ML-r2SCAN predicts that Au2PtCrNb4 (space group #40) has a reflectance at 550 nm of 60.5 %.
ML-r2SCAN gives Y2Sb (space group #139) a reflectance at 550 nm of 33.5 %.
ML-r2SCAN predicts that Zr6Sc5C2N6 (space group C2/c) has a reflectance at 550 nm of 40.4 %.
ML-r2SCAN predicts that Ni6Co6Ga5Ta (space group #139) has a reflectance at 550 nm of 54.3 %.
ML-r2SCAN gives B8ZrN6 (space group #148) a reflectance at 550 nm of 23.5 %.
ML-r2SCAN predicts that AuIr3 (space group #223) has a reflectance at 550 nm of 75.2 %.
ML-r2SCAN predicts that Pt2Ni2H (space group #12) has a reflectance at 550 nm of 63.6 %.
ML-r2SCAN gives YHf8C6 (space group #148) a reflectance at 550 nm of 41.2 %.
ML-r2SCAN gives AuSc6Se3S2 (space group C2/m) a reflectance at 550 nm of 44.8 %.
ML-r2SCAN predicts that GaPdCa4 (space group #157) has a reflectance at 550 nm of 62.3 %.
ML-r2SCAN gives BaIr2Ga2 (space group Fddd) a reflectance at 550 nm of 46.8 %.
ML-r2SCAN gives AlRh2Mg3Lu3 (space group #189) a reflectance at 550 nm of 59.6 %.